Estimates, from a fitted model

# ML-estimated band gap [eV]; ML-estimated shear modulus G [GPa]; ML-estimated enthalpy of formation [eV/atom]
Ga4Se2.85Pt0.15 | 1.5 24.4 -0.60
BaSnGe2.99Te0.01O9 | 4.6 41.3 -2.18
Cs1.6Rb0.4PtBr6 (space group #225) | 1.8 6.3 -1.21
Sr3Er2P4S16 | 3.1 18.3 -1.33
CaSrZnWO5.2S0.8 | 2.9 47.4 -2.54
CdTe0.81S0.19 | 1.5 15.0 -0.54
Sr0.6Ba0.4PbO3 (space group #62) | 1.7 53 -1.96
KCuGeSe3 | 1.5 13.0 -0.66
Nb5Ni3NO14 | 2.3 75 -2.33
Rb3PSe4 | 2.6 6.2 -1.05
Sr3Te2SbO10 | 3.8 35.3 -2.24
BaAl2S4 (barium aluminum sulfide) (space group #70) | 5.0 21.1 -1.80
Zn5In8Se9S8 | 2.3 19.6 -0.77
Cd3SiSe5 | 2.2 17.6 -0.66
Ta0.3Nb0.7O0.89N | 2.0 128 -1.96
Fe(ClO3)3 | 3.0 13.2 -0.30
La3Er(VO4)2 | 1.7 72 -3.42
TlRh2S2.23Te1.77 | 0.66 25.3 -0.47
KGdGeTe4 | 1.1 10.2 -0.92
ZrPCl | 1.4 23.0 -1.68
GeBi4Se7 | 0.42 21.7 -0.32
Li2NiSn3Se8 | 0.9 17.6 -0.62
ZnS0.94Te0.06 | 3.3 32.3 -1.02
Tl2AgSbBr6 | 2.2 7.8 -0.72
Zr0.6Ti0.4O2 (space group #14) | 3.7 92 -3.57
Tl2CdSi0.75Ge0.25Te4 | 0.9 10.3 -0.32
As0.2OS2Sb1.8 | 1.9 17.4 -0.65
CaY2O4 | 5.7 68 -3.74
CaGe2S2N2 (space group C2/m) | 3.3 39.7 -0.79
Cu0.01Bi2Se0.6O2.4 | 1.5 28.4 -1.11
Cu2ZnSn0.24Ge0.76S4 | 2.0 33.3 -0.58
CeMoN3 | 1.0 80 -1.09